At the ML-DFT-r2SCAN level, the Mo3CP (170) surface (space group Cmcm) shows a work function φ of 4.40 eV.
At the ML-r2SCAN+rVV10 with HSE06 band edges level, the ML PtSe2/Cd (10-10) interface (remark: this method failed a lab check) shows an n-SBH of 0.68 eV.
According to ML-DFT-r2SCAN, Y3In3N2O2F20 (space group P-1) has an ion-clamped dielectric constant (r²SCAN) of 2.28.
According to ML-DFT-r2SCAN, RbCrUO6(OH)·H2O (space group P2_1/c) (at 300 K) has a monoisotopic lattice thermal conductivity of 0.95 W/mK.
At the ML model of a dielectric-dependent hybrid + SOC level, the interface of β-Al0.25In0.25Ga1.5O3 with β-AlGaO3, coherently strained to (−201)-oriented β-AlGaO3 (remark: this method failed a lab check) shows a VBO (β-Al0.25In0.25Ga1.5O3 − β-AlGaO3) of 0.40 eV.
According to ML-r2SCAN on a learned potential's paths, Pt migration by the interstitial mechanism in Si5H3Pd4Pt15 (space group P3m1) (path: the easiest) has an Em of 0.94 eV.
At the ML-r2SCAN+rVV10 level, melt-quenched amorphous Al0.67Zr0.2Hf0.13O1.665 (remark: a learned potential made the glass) shows a modulus of elasticity of 152 GPa.
According to ML-DFT-r2SCAN, the (110) surface of Na2ZnVO4 (space group Pmn21) has an IP of 2.36 eV.
According to an ML model of the study of a defect (r2SCAN, against HSE06's band edges), the Al interstitial in Sr6Y6Zn2Pd2O21 (space group Cmcm) (remark: further charges may be stable) has a defect formation energy at mid-gap under the most favorable growth conditions of 3.45 eV.
According to ML-DFT-r2SCAN, Gd3MnRu7 (space group Cmcm) has a heat of formation of -0.19 eV atom⁻¹.
According to ML-DFT-r2SCAN, the ErCu4Ir (100) surface (space group F-43m) has a surface energy γ of 1.83 J/m².
According to ML-r2SCAN+rVV10, Pm-3m KHgF3(110) on Pm-3m BaSnO3(110) (remark: this method failed a lab check) has a work of separation of 2.10 J/m².
According to ML-DFT-r2SCAN, NaCaAlBr6 (space group P-1) (remark: without LO-TO splitting) has a highest Γ-point phonon frequency of 371 1/cm.
According to ML-r2SCAN+rVV10, Tl (0001) on top of Si-terminated CoSi (111) (remark: this method failed a lab check) has a work of separation of 1.59 J/m².
According to ML-r2SCAN+rVV10 with HSE06 band edges, P63/mmc NiAs(10-10) on Fm-3m CaO(100) (remark: this method failed a lab check) has an n-SBH of 3.93 eV.
At the ML-DFT-r2SCAN level, amorphous SiO2/HfO2 with an oxide layer of 50% Cs and 50% Rb (remark: a learned potential made the glass; this method failed a lab check; the HfO2 is largely crystalline) shows a Vt shift of -2.149 V.